Surrogate-model predictions

## Ge-I, complex of a S_Ge substitution and an O atom at an interstitial site
estimated HSE06 results
remark: shallow levels aren't counted
ε(+1/0) measured down from the conduction band edge: 0.45 eV

## SiC (P63mc), interstitial Co atoms [+1], 4H
ML-estimated r2SCAN results
migration enthalpy: 2.21 eV

## zinc-blende CdTe, nearest-neighbor pair of a K atom occupying a Cd site and I replacing a Te atom
ML-HSE06 results
binding energy of the pair in charge state 0: 0.61 eV

## SiGe, ordered as zinc blende (the real alloy is random), Mg substituting for Si and a single I atom replacing Ge on neighbouring sites
estimated HSE06 results
stabilization energy of the pair in I_Ge(+2) + Mg_Si(-2) → I_Ge–Mg_Si(0): 2.07 eV